The following values are all machine-learning estimates of the named functional's results, rather than calculations or measurements. Some random noise has been added.

For a monovacancy with three As substituted in its first shell in silicon-I after capturing an interstitial B atom, the interstitial trapping energy (energy before capture minus energy after, neutral charge states throughout) at the ML-estimated HSE06 level of theory is about 5.22 eV.
Modelling an extra Hf atom between lattice sites added to a dopant-vacancy complex of composition SbV in diamond cubic silicon with ML-estimated HSE06, one finds that the capture energy (drop in energy on adding one neutral interstitial to the neutral cluster) is 3.5 eV.
The binding energy (positive if they attract) (between neutral defects) for the Fe-N pair (Fe<sub>Si</sub>–N<sub>i</sub>) in zincblende Si<sub>0.5</sub>Ge<sub>0.5</sub> (alloy with ordered site occupancy), according to ML-estimated HSE06, is 1.5 eV.
We consider Zr at an interstitial site complexed with N at an interstitial site in diamond-cubic Ge, for which the ML-estimated HSE06 E_b (neutral pair from neutral constituents, > 0 is attractive) is 2.82 eV.
